Learned estimates of DFT results for known or invented materials

- PmAgP2 in P4/nmm, No. 129, (112) surface: ML-RPBE ΔE_ads(CO) at the RPBE level -0.5 eV
- YRh2Ge2 in I4/mmm, (101) surface: an ML model of the study of adsorption in HSE06+D4 (starting from r2SCAN's structures) ΔE_ads(OH) at the HSE06-D4 level -1.5 eV
- Al4Ge3As in P-1, No. 2, (001) surface: ML-RPBE energy of hydrogen adsorption with the revised Perdew–Burke–Ernzerhof (RPBE) functional -0.1 eV
- Sc12LaCo5 in Immm, No. 71, (010) surface: ML-r²SCAN DFT-r2SCAN adsorption energy of atomic hydrogen -1.1 eV
- Li2Ni2N in P4/mmm, No. 123, (111) surface: an ML model of the study of adsorption in HSE06 (starting from r2SCAN's structures) O adsorption energy (HSE06) -0.7 eV
- HfIr6S in P4/mmm, No. 123, (100) surface: ML-r²SCAN DFT-r2SCAN adsorption energy of atomic hydrogen -0.9 eV
- CaTi3In3Pd7 in P-6m2, No. 187, (0001) surface: ML-RPBE energy of hydrogen adsorption with the revised Perdew–Burke–Ernzerhof (RPBE) functional -0.3 eV
- BaB4 in Pnma, (101) surface: an ML model of the study of adsorption in HSE06 (starting from r2SCAN's structures) CO adsorption energy (HSE06) -2.1 eV
- L12 NbRh3, (100) surface: an ML model of the study of adsorption in HSE06+D4 (starting from r2SCAN's structures) ΔE_ads(OH) at the HSE06-D4 level -1.2 eV
- VCrB in Cmcm, (001) surface: ML-r²SCAN DFT-r2SCAN adsorption energy of atomic hydrogen -1.1 eV
- MnPd15Sb4 in P4/mmm, No. 123, (001) surface: ML-RPBE ΔE_ads(OH) at the RPBE level 0.4 eV
- Li12Mg7Al4Ag4 in Cmce, (211) surface: an ML model of the study of adsorption in HSE06 (starting from r2SCAN's structures) CO adsorption energy (HSE06) -0.9 eV
- Zr2Au in P-6m2, No. 187, (0001) surface: an ML model of the study of adsorption in HSE06 (starting from r2SCAN's structures) O adsorption energy (HSE06) -3.3 eV
- LaAgAu4Ga2 in R-3m, No. 166, (0001) surface: ML-RPBE ΔE_ads(CO) at the RPBE level -0.4 eV
- Sc2NbC3 in Immm, No. 71, (112) surface: ML-r²SCAN DFT-r2SCAN adsorption energy of atomic oxygen -2.5 eV
- ZrCu2Ga in Fm-3m, No. 225, (110) surface: ML-RPBE energy of hydrogen adsorption with the revised Perdew–Burke–Ernzerhof (RPBE) functional -0.6 eV